Surrogate-model predictions

## amorphous In24.3Al13.4Zn2.8O59.4
ML-r2SCAN+rVV10 results
remark: a learned potential made the glass
density: 5.71 g/cm³

## amorphous germanium-arsenic-phosphorus-tellurium (15 at.% Ge, 69 at.% As, 8 at.% P and 8 at.% Te)
ML-r2SCAN+rVV10 results
remark: a learned potential made the glass
density: 4.80 g/cm³

## amorphous germanium-antimony-tellurium (44 at.% Ge, 27 at.% Sb and 29 at.% Te)
ML-r2SCAN+rVV10 results
remark: a learned potential made the glass
density: 5.68 g/cm³

## amorphous Si16.1Hf13.8Ta3O67.2
ML-r2SCAN+rVV10 results
remark: a learned potential made the glass
density: 5.44 g/cm³